Estimates from a network trained on simulations for known or invented materials:

CaTe4Ir2Ru2 in P63/mcm; ML-r²SCAN; volume: 22.5 Å^3/atom
Ti3Zn4 in P2/m; ML-r²SCAN; volume: 15.2 Å^3/atom